Task: estimate the ML-r²SCAN with HSE06's shift result for amorphous Ga13Si13Se74 (remark: a learned potential made the glass; this method failed a lab check).
Answer: predicted Tauc gap 1.61 eV

Q: What does ML-r²SCAN with HSE06's shift give for amorphous Al25.1Y11.5Si7.5O28N28 (remark: a learned potential made the glass; this method failed a lab check)?
A: The predicted Tauc gap is 4.28 eV.

Task: estimate the ML-r²SCAN with HSE06's shift result for amorphous Sr-doped SiO2 (22 cation % Sr) (remark: a learned potential made the glass; this method failed a lab check).
Answer: predicted Tauc gap 6.53 eV

Task: estimate the ML-r²SCAN with HSE06's shift result for amorphous Hf-W-Al-O (cation ratio Hf:W:Al = 59:21:20) (remark: a learned potential made the glass; this method failed a lab check).
Answer: predicted Tauc gap 4.20 eV

Task: estimate the ML-r²SCAN with HSE06's shift result for amorphous Si61La29Ti10 oxide (remark: a learned potential made the glass; this method failed a lab check).
Answer: predicted Tauc gap 4.76 eV

Q: What does ML-r²SCAN with HSE06's shift give for amorphous indium-germanium-tellurium-sulfur (17 at.% In, 31 at.% Ge, 33 at.% Te and 19 at.% S) (remark: a learned potential made the glass; this method failed a lab check)?
A: The predicted Tauc gap is 0.54 eV.

Task: estimate the ML-r²SCAN with HSE06's shift result for amorphous Lu-Hf-Ti-O (cation ratio Lu:Hf:Ti = 50:46:4) (remark: a learned potential made the glass; this method failed a lab check).
Answer: predicted Tauc gap 4.71 eV

Task: estimate the ML-r²SCAN with HSE06's shift result for amorphous Te14Ge14Ag72 (remark: a learned potential made the glass; this method failed a lab check).
Answer: predicted Tauc gap 1.45 eV

Q: What does ML-r²SCAN with HSE06's shift give for amorphous Hf-B-Bi-O (cation ratio Hf:B:Bi = 47:41:12) (remark: a learned potential made the glass; this method failed a lab check)?
A: The predicted Tauc gap is 4.76 eV.

Q: What does ML-r²SCAN with HSE06's shift give for amorphous Si21.5Al12.5La3.8O51.6N10.6 (remark: a learned potential made the glass; this method failed a lab check)?
A: The predicted Tauc gap is 5.72 eV.

Q: What does ML-r²SCAN with HSE06's shift give for amorphous Mg60Si40 oxynitride with 52% N (remark: a learned potential made the glass; this method failed a lab check)?
A: The predicted Tauc gap is 4.18 eV.

Q: What does ML-r²SCAN with HSE06's shift give for amorphous Al-Zr-Ti-Si-O (cation ratio Al:Zr:Ti:Si = 34:34:17:15) (remark: a learned potential made the glass; this method failed a lab check)?
A: The predicted Tauc gap is 4.47 eV.